Surrogate-model predictions for real and hypothetical materials.

[ML-r2SCAN+rVV10 with HSE06 band edges] TaC(100) contact to monolayer antimonene (remark: this method failed a lab check): Schottky barrier Φn = 0.45 eV
[ML-r2SCAN+rVV10 with HSE06 band edges] NiSi2(110) contact to monolayer MoSe2 (remark: this method failed a lab check): Schottky barrier Φn = 0.99 eV